Estimates, from a fitted model

# ML-estimated electron effective mass [m₀]; ML-estimated polycrystalline Young's modulus [GPa]
YbTlS2: 2.3 63
cadmium tin nitride: 0.077 143
KGd2Cl7 (Pna21): 17 33.0
BiCl2 (Ibam): 0.9 26.9
MnCoRh2S5: 1.5 103
RbHgAs: 0.050 41.0
Co0.27Fe2.73Si3Al2 (P-1): 1.8 258
K4Cs2PbICl7: 1.2 18.4